{"formula": "ScTa7O19", "sg": "P-6c2", "xc": "ML-r2SCAN", "mean κ_lat at 300 K with no phonon–isotope scattering (r2SCAN phonon BTE) [W/mK]": 1.93}